# Values estimated by a neural network

Calculations on glassy In2O3-Ga2O3-B2O3-SiO2 (17.4 mol% Ga2O3, 16.5 mol% SiO2 and 11.9 mol% B2O3, balance In2O3) with ML-r2SCAN+rVV10 (remark: a learned potential made the glass) yield an elastic modulus (E) of 98 GPa.
Calculations on the (10-1) face of Th7GeN8 in P21, #4 with ML-r2SCAN+rVV10 yield a VBM depth below vacuum of 2.85 eV.
With ML-r²SCAN, we obtain for an isolated Mg solute atom in copper in Fm-3m, #225 a dissolution energy from the elemental solute of 0.07 eV.
Calculations on the (100) face of PtLaCaAs2 in Imm2, #44 with an ML model of the study of adsorption in HSE06 (starting from r2SCAN's structures) yield an adsorption energy E_ads of F at the HSE06 level of -1.90 eV.
With ML-r²SCAN, we obtain for paired Ge-on-Ni and Ni-on-Ge antisites in Ni4Cu2Ga5Ge in P4/mmm, #123 (charge: 0) a ΔE for site exchange of a nearby atom pair of 0.88 eV.
Calculations on CaBiF5 in I-43m with ML-r2SCAN+U yield a m_h* of 4.1 mₑ.
Calculations on a Cu (111) contact to CaMg2As2 (0001) with ML-r2SCAN+rVV10 with HSE06 band edges (remark: this method failed a lab check) yield a barrier height Φ_Bn of 0.85 eV.
Calculations on an isolated Co solute atom in β-wolfram with ML-r²SCAN yield a dissolution energy from the elemental solute of 0.76 eV.
With ML-r²SCAN, we obtain for the (101) face of CoCeGe3 in I4mm, #107 a r²SCAN ΔE_ads(H) of -0.43 eV.
Calculations on Mg2TaON2 in I4mm with ML-HSE06 yield a predicted bandgap energy of 0.00 eV.
With ML-r²SCAN, we obtain for the (20-1) face of gallium sesquioxide in C2/m, #12 (from the bulk band edges) a VBM depth below vacuum of 8.35 eV.
With ML-r2SCAN+rVV10, we obtain for glassy HfO2-Y2O3-ZrO2-TiO2 (25 mol% ZrO2, 15.9 mol% TiO2 and 13.6 mol% Y2O3, balance HfO2) (remark: a learned potential made the glass) a formation energy E_f of -3.71 eV atom⁻¹.
With ML-r2SCAN+U+rVV10, we obtain for KTiBr3 in C2/m (remark: without LO-TO splitting) a highest-frequency Γ mode without LO–TO splitting of 244 cm⁻¹.
With ML-r2SCAN with HSE06's shift, we obtain for glassy Sb38Mg34Se28 (remark: a learned potential made the glass; this method failed a lab check) a predicted Tauc band gap of 1.26 eV.
With ML-r2SCAN+rVV10, we obtain for Cmcm KCuO2(010) on P3221 SiO2(01-11), fit 4 (remark: this method failed a lab check) an interfacial work of separation of 0.19 J m-2.
With ML-r2SCAN+rVV10, we obtain for a Bi4Se3 (0001)/NbP (101) stack (remark: this method failed a lab check) an interfacial work of separation of 1.34 J m-2.
With an ML model of a dielectric-dependent hybrid + SOC, we obtain for LaGa0.75Sc0.25O3/BiLuO3 on SrSnO3(001) (remark: this method failed a lab check) a band offset VBM(LaGa0.75Sc0.25O3) − VBM(BiLuO3) of -1.07 eV.
Calculations on the (011) face of K2In2C2P4O16(OH)2 in P-1, #2 (from the bulk band edges) with ML-r²SCAN yield a VBM depth below vacuum of 7.49 eV.
Calculations on Fr3Si2O8 in R-3m, #166 with ML-r2SCAN+U yield an intraband plasma frequency of 0.56 eV.
Calculations on W8Mo8VTa in Cm, #8 with ML-r²SCAN yield a predicted bandgap energy of 0.00 eV.
With ML-r2SCAN+rVV10 with HSE06 band edges, we obtain for Fm-3m MgSe(100) on C2/m AlNbO4(20-1), fit 3 a band offset VBM(MgSe) − VBM(AlNbO4) of 1.99 eV.
Calculations on Mn2Zn15InPd12Au5 in R-3m with ML-r²SCAN yield an intraband plasma frequency of 5.51 eV.
With ML-r2SCAN+rVV10 and HSE06, we obtain for SiH6N2F4 in P-1, #2 a high-frequency dielectric constant of 2.04.
Calculations on Rb8Si2PtRhO12 in P-1 with ML-r²SCAN yield a predicted bandgap energy of 0.80 eV.